At the ML-DFT-HSE06 level, MnH2CrF6 (P-3m1) shows an estimated VBM–CBM gap of 4.87 eV.